ML-r2SCAN gives CaMgNbN3 (space group Cmc21) an effective mass of electrons of 0.9 m_0. ML-r2SCAN+U predicts that Li2V4O9 (space group P4_2/m, #84) has an effective mass of electrons of 17 m_0.